Surrogate-model predictions

| crystal | symmetry | system | method | result |
|---|---|---|---|---|
| zinc-blende CdTe | - | phosphorus atom occupying a tellurium site next to scandium substituting for cadmium | estimated HSE06 | equilibrium binding energy at the conduction band's bottom 0.5 eV |
| bixbyite In2O3 | - | Fe_In substitutional defect with substitutional Fe on the In site as its nearest neighbour | ML-predicted HSE06 | binding energy with the Fermi level at the host's own trapped hole's level -0.21 eV |
| wurtzite ZnO | - | N on O's site next to S on O's site | ML-HSE06 | neutral-state association energy 0.19 eV |
| monoclinic Ga2O3 | - | S on O's site next to Ta on Ga's site | surrogate HSE06 | defect-pair binding energy for S_O(+4) + Ta_Ga(+2) → S_O–Ta_Ga(+6) -2.12 eV |
| α-Al2O3 | - | substitutional carbon on the oxygen sublattice next to tellurium at an oxygen site | ML-predicted HSE06 | binding energy, neutral complex from neutral partners 1.85 eV |
| monoclinic HfO2 | - | nearest-neighbor pair of Sc substituting for Hf and Ni substituting for Hf | ML-HSE06 | binding energy associated with Ni_Hf(+1) + Sc_Hf(-1) → Ni_Hf–Sc_Hf(0) 0.5 eV |
| cubic Y2O3 | - | substitutional Mg on the Y site in the first coordination shell of substitutional Ta on the Y site | ML-HSE06 | binding energy (positive if they attract) (Fermi level at the conduction band's bottom) -0.15 eV |
| monoclinic ZrO2 | - | nearest-neighbor pair of a W_Zr substitution and B on the Zr site | surrogate HSE06 | binding energy (positive if they attract) (between neutral defects) 3.05 eV |
| bulk 2H-WSe2 | - | Ge on W's site next to P on W's site | ML-predicted HSE06 | binding energy with pair and constituents neutral 0.25 eV |
| HfZrO4 | Pc | Mg substituting for Hf immediately neighbouring an extra H atom between lattice sites, an ordered alloy | estimated HSE06 | binding energy (positive if they attract) (Mg_Hf(+1) + H_i(+1) → Mg_Hf–H_i(+2)) 0.37 eV |
| 4H-SiC | - | 1NN complex of interstitial Mn with P substituting for C | estimated HSE06 | charge-neutral pair binding energy 0.65 eV |
| wurtzite GaN | - | As on N's site next to Nb on Ga's site | estimated HSE06 | binding energy associated with As_N(0) + Nb_Ga(0) → As_N–Nb_Ga(0) 0.45 eV |
| wurtzite AlN | - | Sn substituting for Al beside Ca on the Al site | ML-estimated HSE06 | binding energy (positive if they attract) (Ca_Al(-1) + Sn_Al(+1) → Ca_Al–Sn_Al(0)) 0.53 eV |
| zinc-blende GaP | - | single P vacancy next to an empty P lattice site | ML-estimated HSE06 | binding energy of the pair in charge state 0 1.14 eV |
| α-quartz SiO2 | P3221 | H_i-Na_i pair | ML-HSE06 | binding energy (positive if they attract) (between neutral defects) 4.47 eV |
| diamond cubic Si | Fd-3m | N at a site normally held by Si adjacent to an interstitial Na atom | ML-HSE06 | binding energy (Fermi level at the conduction band's bottom) 1.16 eV |